Estimated by a model fitted to DFT

{"compound": "Hf0.5Zr0.5O2 in hafnia's polar orthorhombic form, with Hf and Zr in alternate (001) planes", "system": "V_Zr-O_i pair", "method": "ML-predicted HSE06", "remark": "shallow levels aren't counted", "0/-2 charge-state transition energy above the VBM [eV]": 1.8}
{"compound": "2H-MoS2", "space_group": "P63/mmc", "system": "Al_Mo-Zn_Mo complex", "method": "ML-predicted HSE06", "remark": "shallow levels aren't counted", "-2/-3 ionization level above the VBM [eV]": 0.86}
{"compound": "MgO", "space_group": "Fm-3m", "system": "vacancy-mediated K diffusion, rock-salt, on Mg's site, paired with a vacancy of Mg, charge -3", "method": "estimated r2SCAN", "diffusion barrier [eV]": 2.32}
{"compound": "rhombohedral LaAlO3", "space_group": "R-3c", "system": "Fe on Al's site next to Ge on Al's site", "method": "estimated HSE06", "binding energy, neutral complex from neutral partners [eV]": 1.67}
{"compound": "zinc-blende SiGe", "system": "complex of Al substituting for Si and a Na_i interstitial, an ordered alloy", "method": "ML-estimated HSE06", "binding energy when E_F lies at the valence band's top [eV]": 0.41}
{"compound": "4H-SiC", "system": "Ti_Si-Co_i complex", "method": "surrogate HSE06", "binding energy with the Fermi level at mid-gap [eV]": 0.53}
{"compound": "ZnSe", "space_group": "F-43m", "system": "migration of interstitial yttrium, zinc-blende, charge +3", "method": "ML-predicted HSE06", "diffusion barrier [eV]": 1.42}
{"compound": "diamond-cubic Ge", "space_group": "Fd-3m", "system": "single Bi atom replacing Ge directly beside interstitial N", "method": "ML-estimated HSE06", "reaction energy gain for Bi_Ge(+1) + N_i(-1) → Bi_Ge–N_i(0) [eV]": 0.75}
{"compound": "wurtzite AlN", "space_group": "P63mc", "system": "Mg on Al's site next to interstitial Cl", "method": "ML-estimated HSE06", "binding energy of the neutral pair [eV]": 3.61}
{"compound": "cubic BAs", "system": "single C atom replacing As and Ca on the B sublattice side by side", "method": "estimated HSE06", "binding energy of the -1 complex [eV]": 1.11}
{"compound": "hexagonal GeO2", "system": "complex of Mn substituting for Ge and a Fe interstitial", "method": "ML-estimated HSE06", "defect-pair binding energy for Mn_Ge(0) + Fe_i(+1) → Mn_Ge–Fe_i(+1) [eV]": 0.98}
{"compound": "sapphire (Al2O3)", "system": "Cl_O-Ge_Al complex", "method": "surrogate HSE06", "remark": "shallow levels aren't counted", "energy of the -1/-2 transition below the conduction band bottom [eV]": 0.77}
{"compound": "zinc-blende GaAs", "system": "single C interstitial directly beside one F atom in an interstitial position", "method": "ML-predicted HSE06", "complex binding energy with E_F at the conduction band's bottom [eV]": 0.42}
{"compound": "monoclinic HfO2", "system": "Be_i defect in the first coordination shell of one Re atom in place of a host Hf atom", "method": "ML-estimated HSE06", "energy lowering upon pairing, Re_Hf(-1) + Be_i(0) → Re_Hf–Be_i(-1) [eV]": 1.04}
{"compound": "β-Ga2O3", "system": "interstitial Mo, q = +3", "method": "ML-predicted r2SCAN", "energy barrier for diffusion (excluding formation) [eV]": 1.28}
{"compound": "quartz (SiO2)", "space_group": "P3221", "system": "complex of substitutional Ca on the Si sublattice and Se substituting for O", "method": "ML-predicted HSE06", "remark": "shallow levels aren't counted", "position of the 0/-1 level above the VBM [eV]": 3.78}
{"compound": "tetragonal SrTiO3", "system": "complex of substitutional N on the O sublattice and an extra, interstitial Mn atom", "method": "ML-HSE06", "remark": "shallow levels aren't counted", "+6/+4 thermodynamic level (from VBM) [eV]": 1.33}
{"compound": "hafnon (HfSiO4)", "system": "nearest-neighbour configuration of substitutional Be on the Si site and H at an interstitial site", "method": "surrogate HSE06", "remark": "shallow levels aren't counted", "ε(+2/+1) − E_V [eV]": 0.03}
{"compound": "TiN", "system": "Bi_N–V_N complex, rock-salt", "method": "ML-estimated r2SCAN", "kinetic barrier to long-range diffusion [eV]": 3.88}
{"compound": "GaN", "system": "W on interstitial sites in charge state 0, wurtzite", "method": "surrogate r2SCAN", "hopping barrier for long-range diffusion [eV]": 1.43}
{"compound": "monoclinic ZrO2", "system": "one Lu atom in place of a host Zr atom and a single Hf atom replacing Zr on neighbouring sites", "method": "ML-predicted HSE06", "remark": "shallow levels aren't counted", "thermodynamic 0/-1 level above the valence band [eV]": 0.5}
{"compound": "ZrSiO4", "space_group": "I41/amd", "system": "Ge_Si-Y_Zr pair", "method": "ML-HSE06", "remark": "shallow levels aren't counted", "transition level below conduction band (+1/0) [eV]": 6.38}
{"compound": "silicon", "system": "interstitial Ni atom directly beside one Ge atom in place of a host Si atom", "method": "ML-predicted HSE06", "binding energy for all-neutral constituents [eV]": -0.07}
{"compound": "ZnTe", "space_group": "F-43m", "system": "interstitial helium diffusion, zinc-blende, charge 0", "method": "ML-predicted r2SCAN", "diffusion barrier [eV]": 0.66}